Q: What does ML-DFT-r2SCAN give for Li14UCdSn7Pt13 (I4/mmm)?
A: The resistivity ρ at 300 K is 28 micro-ohm cm.

Task: estimate the ML-r2SCAN+rVV10, from the Fermi surface result for Y6InGa7Se2 (Pmc21).
Answer: direction-averaged plasma frequency 2.6 eV

Task: estimate the ML-DFT-r2SCAN result for YZnGa5 (P4/mmm).
Answer: G 25 GPa

Q: What does ML-DFT-HSE06 give for TmAgS2 (I41md)?
A: The static dielectric constant κ is 19.

Task: estimate the ML-r2SCAN with HSE06's shift result for melt-quenched amorphous Sn19Zn17.5In3.2O60.3 (remark: a learned potential made the glass; this method failed a lab check).
Answer: predicted optical band gap (Tauc) 2.1 eV

Q: What does ML-r2SCAN with HSE06 band edges give for La2Sn5 on SiGe(110) (remark: this method failed a lab check)?
A: The Φ_Bn is 0.8 eV.

Q: What does ML-r2SCAN+rVV10 with HSE06 band edges give for the MoO3(100)/rhombohedral GeTe(11-20) heterointerface?
A: The valence band offset ΔE_v (positive if lower in GeTe) is -3.0 eV.

Q: What does ML-DFT-r2SCAN give for La2AsRh4Sn3 (P-4m2)?
A: The free-carrier plasma frequency is 3.3 eV.

Q: What does ML-DFT-r2SCAN give for Zr10Nb6C4N9 (P-3m1)?
A: The ΔE_f is -1.4 eV/atom.

Q: What does ML-DFT-r2SCAN give for RbNa7Co2Se3O3 (P-1)?
A: The G is 18 GPa.

Q: What does ML-r2SCAN with hybrid band edges give for amorphous Y0.7Ti0.3O1.65 on GaN (remark: a learned potential made the glass; this method failed a lab check)?
A: The conduction band discontinuity (Y0.7Ti0.3O1.65 minus GaN) is 1.3 eV.

Q: What does ML-DFT-r2SCAN give for Hg-doped W at 550 K?
A: The free energy of solute segregation to grain boundaries is -1.8 eV.

Q: What does ML-r2SCAN+rVV10 give for VSiTe3 (R-3) (remark: without LO-TO splitting)?
A: The ω_max(Γ) is 504 cm^-1.

Q: What does ML-DFT-r2SCAN give for ZrSn5 (P6/mmm)?
A: The predicted E_gap is 0.0 eV.

Q: What does ML-RPBE give for CsCuCrF6 (100) (Imma)?
A: The OH adsorption energy using the revised PBE functional of Hammer, Hansen and Nørskov is 0.5 eV.

Task: estimate the ML-r2SCAN+rVV10 result for a Ni3P(100)/bcc W(110) junction (remark: this method failed a lab check).
Answer: interfacial work of separation 4.8 J m-2

Task: estimate the ML-r2SCAN+U result for a neutral vacancy on the O sublattice (V_O) in ZnNiAs2O7 (P21/c) (oxygen-rich environment).
Answer: E_form 2.2 eV

Task: estimate the ML-DFT-HSE06 result for RbAcPtO3 (C2/m).
Answer: electronic part of the relative permittivity (ε_el) 4.3

Task: estimate the ML-r2SCAN+U result for Ba2NbWNO6 (Pnma).
Answer: bulk elastic modulus 130 GPa

Q: What does ML-DFT-r2SCAN give for NaCs2P (Fm-3m)?
A: The static dielectric constant κ is 20.

Q: What does ML-r2SCAN+rVV10 give for amorphous Al42Hf37La21 oxide (remark: a learned potential made the glass)?
A: The density (d) is 6.5 g/cm^3.

Q: What does ML-DFT-r2SCAN give for ZrTaSiTlO8 (P-4)?
A: The predicted E_gap is 2.3 eV.

Q: What does ML-DFT-r2SCAN give for Ra2UO2N2 (P1)?
A: The effective mass (holes) is 2.0 m_e.

Q: What does ML-r2SCAN+rVV10 give for the (201) surface of OsSe2Br12 (C2/m)?
A: The surface energy σ is 0.1 J m-2.